Surrogate-model predictions.

ML-HSE06 hybrid DFT gives the orthorhombic ordered Cs$_2$Mg$_{1.2}$Hg$_{1.8}$S$_4$ (100) surface (space group Ibam) (from the bulk band edges) an E$_{vac}$ − E$_{VBM}$ of 5.33 eV.